Predictions of a model fitted to DFT for possibly hypothetical materials (not first-principles results)

With ML-DFT-r2SCAN, we obtain for non-crystalline Co-B-Zr (25 at.% B and 4 at.% Zr, balance Co) (remark: a learned potential made the glass; the modulus is about 15% above a fully relaxed glass's) a Young's modulus of 188 GPa. Calculations on Ag2HgSiSe4 [I-42m] with ML-DFT-r2SCAN yield an energy of formation of -0.32 eV per atom. Calculations on a Ca3Ag4V7(112) slab [C2/m] with ML-DFT-r2SCAN yield a surface energy of 1.07 J/m². With ML-DFT-r2SCAN, we obtain for a Sr2NiN2(110) slab [I4/mmm] (from the bulk band edges) an ionization potential of 3.70 eV. With ML-r2SCAN+rVV10, we obtain for P42/mnm MgF2(100) on Pmc21 AlInN2(110) [wurtzite (10-10)], fit 2 (remark: this method failed a lab check) a work of separation of 1.03 J/m². With ML-HSE06+SOC, we obtain for Ge/ZnSe1−xTex (x = 0.0625) grown on Ge0.9Sn0.1(001) (remark: this method failed a lab check) an electron barrier from the first layer into the second of 0.20 eV. Calculations on InMo2C3N2 [R3m] with ML-PBEsol+SOC yield a resistivity at 300 K of 35.5 μΩ cm. Calculations on the hexagonal Hf(0001)/orthorhombic InGaN2(100) [wurtzite (11-20)] interface with ML-r2SCAN+rVV10 with HSE06 band edges (remark: this method failed a lab check) yield an electron barrier of -0.21 eV. Calculations on an ordered Sn0.5Ge0.5O2(100) slab [Cmmm] with ML-DFT-r2SCAN yield an ionization potential of 7.82 eV. Calculations on amorphous Si0.6Ti0.4O1.71N0.19/GaN with ML-r2SCAN with hybrid band edges (remark: a learned potential made the glass; this method failed a lab check) yield an electron barrier of 1.73 eV. Calculations on an YGe contact to InP(001) with ML-r2SCAN with HSE06 band edges (remark: this method failed a lab check) yield an electron barrier of 0.11 eV. Calculations on a Ba2SrWO6(01-1) slab [P-1] (from the bulk band edges) with ML-DFT-r2SCAN yield an ionization potential of 5.35 eV.